Formula  Space group  System  Theory  Remark  E(0/-) - E_VBM [eV]
CaMgO2  No. 8  Li_Mg center  ML-r²SCAN with HSE06 band edges  further charges may be stable  1.2
Cs2CaCl4  Pnma  Cs on Cl's site  ML-r²SCAN with HSE06 band edges  further charges may be stable  5.8
ZnSiN2  Pna21  Li on Zn's site  ML-DD-RSH-CAM  further charges may be stable  1.2
ZnPbRb2S4  No. 121  V_Rb center  ML-HSE06  further charges may be stable  0.5
NiTe2O5  No. 60  As_Te center  ML-r²SCAN with HSE06 band edges  further charges may be stable  0.9
Al2InAs3  No. 9  As_Al center  ML-r²SCAN+rVV10 with HSE06 band edges  further charges may be stable  2.0
germanium(IV) sulfide  No. 14  V_S center  ML-DD-RSH-CAM  further charges may be stable  3.5
Sr3Ge2B6O16  No. 2  Ge_B center  ML-r²SCAN with HSE06 band edges  further charges may be stable  3.9
Mg3N2  Ia-3  Li on Mg's site  ML-r²SCAN with HSE06 band edges  further charges may be stable  0.8
VAlZn2N4  No. 62  Li_Zn center  ML-DD-RSH-CAM  further charges may be stable  0.6
barium orthogermanate  No. 14  Pt_Ge center  ML-HSE06  further charges may be stable  3.2
CaAu2O4  I41/a  N on O's site  ML-HSE06  further charges may be stable  2.6
Zn2TeSe  No. 160  Li_Zn center  ML-HSE06  further charges may be stable  0.0
calcium nitride fluoride  No. 227  C_N center  ML-r²SCAN with HSE06 band edges  further charges may be stable  2.1
Tm3B5O12  No. 53  Zr_Tm center  ML-r²SCAN with HSE06 band edges  further charges may be stable; 4f levels left out  6.9
alpha-copper(I) tetrachloroaluminate  -  Zn_Cu center  ML-HSE06  further charges may be stable  3.4